Predictions of a model fitted to DFT for real and hypothetical materials.

monoclinic BiO2 (100)/hexagonal WSe2 (0001) interface
functional: ML-r2SCAN+rVV10
remark: this method failed a lab check
work of separation: 0.28 J/m²

hexagonal Ti2GaC (0001)/tetragonal ZrO2 (001) interface
functional: ML-r2SCAN+rVV10
remark: this method failed a lab check
work of separation: 3.34 J/m²

monoclinic Gd3BiO3 (20-1)/cubic PbS (100) interface
functional: ML-r2SCAN+rVV10
remark: this method failed a lab check
work of separation: 0.99 J/m²

L12 NbIr3 (100)/rock-salt NiO (100) interface
functional: ML-r2SCAN+rVV10
remark: this method failed a lab check
work of separation: 2.83 J/m²

R3m RbIO3(11-20) on I41/a SrMoO4(001)
functional: ML-r2SCAN+rVV10
remark: this method failed a lab check
work of separation: 0.56 J/m²

monoclinic Cu2GeS3 (010)/tetragonal AlInP2 (100) [zincblende (110)] interface, coincidence cell 2
functional: ML-r2SCAN+rVV10
remark: this method failed a lab check
work of separation: 1.52 J/m²

chalcopyrite MgGeAs2 (001)/zinc-blende ZnTe (110) interface
functional: ML-r2SCAN+rVV10
remark: this method failed a lab check
work of separation: 0.73 J/m²

cubic LiCl (100)/cubic YP (100) interface
functional: ML-r2SCAN+rVV10
remark: this method failed a lab check
work of separation: 0.46 J/m²

Pm-3m Fe4N(111) on Im-3m Y(110), fit 4
functional: ML-r2SCAN+rVV10
remark: this method failed a lab check
work of separation: 3.54 J/m²

I4/mmm SrO2(001) on Pm-3m TlBr(100)
functional: ML-r2SCAN+rVV10
remark: this method failed a lab check
work of separation: 0.29 J/m²

P-62m Pd2Si(0001) on I-42d CuGaSe2(101)
functional: ML-r2SCAN+rVV10
remark: this method failed a lab check
work of separation: 1.33 J/m²

cubic RhSi (110)/cubic CdSe (110) interface
functional: ML-r2SCAN+rVV10
remark: this method failed a lab check
work of separation: 0.98 J/m²

hexagonal Nb4AlC3 (0001)/SiO2 (110) [I-42d] interface
functional: ML-r2SCAN+rVV10
remark: this method failed a lab check
work of separation: 2.47 J/m²

TiSi2 (010) [Cmcm]/tetragonal CuInSe2 (101) interface
functional: ML-r2SCAN+rVV10
remark: this method failed a lab check
work of separation: 1.66 J/m²

cubic Mg2Sn (111)/orthorhombic AlGaN2 (100) [wurtzite (11-20)] interface
functional: ML-r2SCAN+rVV10
remark: this method failed a lab check
work of separation: 1.33 J/m²

I4/mmm Nd2O2Te(103) on Cmcm BaZnOS(010)
functional: ML-r2SCAN+rVV10
remark: this method failed a lab check
work of separation: 0.66 J/m²